Calculated results with some random noise added

crystal & space group & system & method & remark & result \\
\hline
3C-SiC & F-43m & B on C's site next to B on C's site & approximate HSE & - & binding energy Eb for neutral defects (positive means attraction) 1.1 eV \\
HfO2 & Pca21 & Al on Hf's site next to Ti on Hf's site & approximate HSE & Al_Hf–Ti_Hf(-8) may not be converged; some electrons of Al_Hf–Ti_Hf(-8) may be the host's own & binding energy Eb for Al_Hf^1- + Ti_Hf^2- + 5 e⁻ -> (Al_Hf-Ti_Hf)^8- (positive means attraction) 0.26 eV \\
wurtzite GaN & P6_3mc & nearest-neighbor P_N–N_i pair & approximate HSE & P_N–N_i(+3) has rearranged away from the named sites & binding energy Eb for P_N^1+ + N_i^2+ -> (P_N-N_i)^3+ (positive means attraction) 3.03 eV \\